Compound	Symmetry	Functional	Result
Ga₃ErO₆ (gallium erbium oxide)	P1̄	ML-HSE06	electronic contribution to the dielectric constant 3.5
Pr3SO6(YO3)	P63	ML-HSE06	electronic contribution to the dielectric constant 3.6
SrSiOF4	Pbcm	ML-r2SCAN	electronic contribution to the dielectric constant 2.3
Ra4Ca2Hf5TiO18	Amm2	ML-r2SCAN	electronic contribution to the dielectric constant 4.4
Ca2LuGaS5	Cmc21	ML-r²SCAN and r²SCAN+rVV10	electronic contribution to the dielectric constant 5.5
NaPdIO₆	P312	ML-HSE06	electronic contribution to the dielectric constant 4.2
Li₂MgPt₃O₄F₈	C2	ML-r2SCAN	ε_∞ (r2SCAN) 3.7
CaY₂S₄ (calcium yttrium sulfide)	Pnma	ML-r²SCAN+rVV10 and HSE06	electronic contribution to the dielectric constant 5.4
ordered Sr₂.₅Ca₀.₅AlO₄F	Fmm2	ML-r2SCAN	electronic contribution to the dielectric constant 3.2
Zn₈Al₁₅MoO₃₂ (zinc aluminum molybdenum oxide)	R3̄m	ML-r2SCAN	ε_∞ (r2SCAN) 3.4
V₂O₅ (vanadium oxide)	Pmmn	ML-HSE06	electronic contribution to the dielectric constant 4.6
CdMnCo₄Se₈ (cadmium manganese cobalt selenide)	F4̄3m	ML-HSE06	electronic contribution to the dielectric constant 11
HfZr₃Ti₂O₁₂ (hafnium zirconium titanium oxide)	Pc	ML-r2SCAN	electronic contribution to the dielectric constant 5.4
BeS (beryllium sulfide)	P6₃mc	ML-r2SCAN	ε_∞ (r2SCAN) 4.9
ZnAl₂GeN₄	I4̄2m	ML-r2SCAN	ε_∞ (r2SCAN) 4.8
Li₃Ho₃Mn₄C₂O₁₇	C2/c	ML-HSE06	electronic contribution to the dielectric constant 4.0
Cs₆Ca₆Bi₄B₁₆O₃₉	Cc	ML-r2SCAN	ε_∞ (r2SCAN) 3.0
RaFe₂S₄ (radium iron sulfide)	I4/m	ML-HSE06	electronic contribution to the dielectric constant 6.1
Ge₂Pa₂O₇	C2/c	ML-HSE06	electronic contribution to the dielectric constant 4.3
Pr₂ThSe₅ (praseodymium thorium selenide)	Pnma	ML-r2SCAN	electronic contribution to the dielectric constant 8
TlFe(SO₄)₂	R3̄	ML-HSE06	electronic contribution to the dielectric constant 3.2
KGdO₂ (potassium gadolinium oxide)	Pnma	ML-HSE06	electronic contribution to the dielectric constant 3.3
Mg₇CoO₁₂F₄	P1̄	ML-r²SCAN+U and HSE06	electronic contribution to the dielectric constant 3.0
ordered Zn₀.₇₅Cd₀.₂₅O	Pmn2₁	ML-r2SCAN	ε_∞ (r2SCAN) 4.9
Ba₃Sc₂O₅Te	P4/mmm	ML-r2SCAN	ε_∞ (r2SCAN) 4.9
YInO3	R-3c	ML-HSE06	electronic contribution to the dielectric constant 3.9
Tl₂SrC₄O₁₂	P4/nbm	ML-HSE06	electronic contribution to the dielectric constant 3.0
(C2H6)(CH4)(HI)2(PBrF2)	P1	ML-r2SCAN	ε_∞ (r2SCAN) 2.8
Mg2Al2Te3O2	P-3m1	ML-HSE06	electronic contribution to the dielectric constant 5.8
Rb₁₁Ta₃Nb₆O₁₈F₂₆	P4₃	ML-r2SCAN	electronic contribution to the dielectric constant 2.5
BiAg₇O₁₂ (bismuth silver oxide)	Im3̄	ML-PBEsol+U, on the structure from r²SCAN+U	electronic contribution to the dielectric constant 22
Hg₂SiO₄	Fddd	ML-HSE06	electronic contribution to the dielectric constant 3.9